Estimates from a network trained on simulations for known or invented materials.

- 3C-SiC(100) contacted by MoP: ML-r2SCAN with HSE06 band edges (remark: this method failed a lab check) n-type Schottky barrier 0.46 eV
- diamond(111) contacted by Sc5Pb3: ML-r2SCAN with HSE06 band edges (remark: this method failed a lab check) n-type Schottky barrier 4.02 eV
- ZnO(0001) contacted by Ag3Sb: ML-r2SCAN with HSE06 band edges (remark: this method failed a lab check) n-type Schottky barrier -0.24 eV
- La2Ni3 on 4H-SiC(000-1): ML-r2SCAN with HSE06 band edges (remark: this method failed a lab check) n-type Schottky barrier 1.49 eV
- PdSn on c-BN(001): ML-r2SCAN with HSE06 band edges (remark: this method failed a lab check) n-type Schottky barrier 3.27 eV
- ZnO(000-1) contacted by Mg2La: ML-r2SCAN with HSE06 band edges (remark: this method failed a lab check) n-type Schottky barrier -0.16 eV
- GaN(000-1) contacted by Li: ML-r2SCAN with HSE06 band edges (remark: this method failed a lab check) n-type Schottky barrier 0.76 eV
- HfGa3 on 6H-SiC(000-1): ML-r2SCAN with HSE06 band edges (remark: this method failed a lab check) n-type Schottky barrier 1.64 eV
- ZnO(0001) contacted by ZrVSi: ML-r2SCAN with HSE06 band edges (remark: this method failed a lab check) n-type Schottky barrier -0.79 eV
- TiCu2Al on GaN(10-10): ML-r2SCAN with HSE06 band edges (remark: this method failed a lab check) n-type Schottky barrier 0.66 eV
- CdZnTe2(001) contacted by YGa: ML-r2SCAN with HSE06 band edges (remark: this method failed a lab check) n-type Schottky barrier 0.43 eV
- ZnS(001) contacted by ScGa: ML-r2SCAN with HSE06 band edges (remark: this method failed a lab check) n-type Schottky barrier 0.90 eV
- AlN(000-1) contacted by Hf5Ga3: ML-r2SCAN with HSE06 band edges (remark: this method failed a lab check) n-type Schottky barrier 2.36 eV
- c-BN(110) contacted by La3Sn7: ML-r2SCAN with HSE06 band edges (remark: this method failed a lab check) n-type Schottky barrier 2.18 eV
- Cd2SeTe(001) contacted by OsB2: ML-r2SCAN with HSE06 band edges (remark: this method failed a lab check) n-type Schottky barrier -0.05 eV
- N-terminated diamond(100) contacted by RuO2: ML-r2SCAN with HSE06 band edges (remark: this method failed a lab check) n-type Schottky barrier 3.41 eV
- InAlAs2(001) contacted by MoPt2Si3: ML-r2SCAN with HSE06 band edges (remark: this method failed a lab check) n-type Schottky barrier 0.64 eV
- ZnSe(001) contacted by LaSe: ML-r2SCAN with HSE06 band edges (remark: this method failed a lab check) n-type Schottky barrier 0.81 eV
- ScCu2Ga on AlGaN2(000-1): ML-r2SCAN with HSE06 band edges (remark: this method failed a lab check) n-type Schottky barrier 1.64 eV
- Ge(110) contacted by Zr5Si3: ML-r2SCAN with HSE06 band edges (remark: this method failed a lab check) n-type Schottky barrier 0.52 eV
- HfZn2 on ZnO(10-10): ML-r2SCAN with HSE06 band edges (remark: this method failed a lab check) n-type Schottky barrier -0.35 eV
- Zr2Rh on InAlP2(110): ML-r2SCAN with HSE06 band edges (remark: this method failed a lab check) n-type Schottky barrier 0.91 eV
- AlN(10-10) contacted by LaB6: ML-r2SCAN with HSE06 band edges (remark: this method failed a lab check) n-type Schottky barrier 2.41 eV
- Ge(100) contacted by MgAu: ML-r2SCAN with HSE06 band edges (remark: this method failed a lab check) n-type Schottky barrier 0.55 eV
- InAlAs2(110) contacted by Ca5Sb3: ML-r2SCAN with HSE06 band edges (remark: this method failed a lab check) n-type Schottky barrier 0.38 eV
- Rh2Sn on 4H-SiC(0001): ML-r2SCAN with HSE06 band edges (remark: this method failed a lab check) n-type Schottky barrier 1.42 eV
- WNi4 on Si(111): ML-r2SCAN with HSE06 band edges (remark: this method failed a lab check) n-type Schottky barrier 0.57 eV
- TiTe on CdS(0001): ML-r2SCAN with HSE06 band edges (remark: this method failed a lab check) n-type Schottky barrier -0.30 eV
- F-terminated diamond(111) contacted by PdSb2: ML-r2SCAN with HSE06 band edges (remark: this method failed a lab check) n-type Schottky barrier 1.08 eV
- 3C-SiC(100) contacted by ZrVSi: ML-r2SCAN with HSE06 band edges (remark: this method failed a lab check) n-type Schottky barrier 0.39 eV
- c-BN(110) contacted by Sr5Ge3: ML-r2SCAN with HSE06 band edges (remark: this method failed a lab check) n-type Schottky barrier 1.86 eV
- Nb3Pt on Ge(001): ML-r2SCAN with HSE06 band edges (remark: this method failed a lab check) n-type Schottky barrier 0.51 eV